Within ML-r2SCAN+rVV10 with HSE06 band edges, Co_{In} in orthorhombic Ba2BiInS5 [Cmc2_1, orthorhombic] (at the defect's most favorable μ limit) (remark: further charges may be stable) is found to have a formation energy with Fermi level in mid gap of 0.27 eV.
CoPt(001) on Ni2In3(01-11) was studied in ML-r2SCAN+rVV10 (remark: this method failed a lab check), where its work of separation equals 3.09 J/m².
S_{Ba} in orthorhombic BaGeS4Zn [I222, orthorhombic] was studied in ML-r2SCAN+rVV10 with HSE06 band edges (remark: further charges may be stable), where its transition level above valence band (+1/0) equals 0.63 eV.
cubic ordered Ti3Ga0.5Al0.5 [Fm-3m, cubic] was studied in ML-DFT (r2SCAN), where its bulk modulus equals 114 GPa.
monoclinic MoN6Si3 [C2, monoclinic] was studied in ML-DFT (r2SCAN), where its estimated band gap equals 1.18 eV.
Within ML-r2SCAN+rVV10 with HSE06 band edges, Lu2O3(110) on top of SiC2N4(100), fit 4 is found to have a valence offset (film less substrate) of -0.01 eV.
Within ML-r2SCAN+rVV10, Ge(111) on CdSnAs2(100) (remark: this method failed a lab check) is found to have a work of separation of 1.37 J/m².
Within ML-r2SCAN on a learned potential's paths, O vacancy migration in cubic Ac3FeO6 [Ia-3, cubic] (ion charge: -2, path: the easiest) is found to have a migration barrier of 0.74 eV.
Within ML-r2SCAN+rVV10, the trigonal La3S2Se(01-16) surface [P-3m1, trigonal] is found to have a surface energy of 0.87 J/m2.
Within ML-HSE06 on a learned potential's paths, Li vacancy migration in tetragonal KLiTe [P4/nmm, tetragonal] (ion charge: 1, path: the easiest) is found to have a migration barrier of 0.61 eV.
Within ML-r2SCAN+U, monoclinic O16Ti3V10 [Pm, monoclinic] is found to have an estimated band gap of 0.83 eV.
Within ML-DFT (r2SCAN), hexagonal As3C3CoSr3 [P6_3/m, hexagonal] is found to have a bulk modulus of 53 GPa.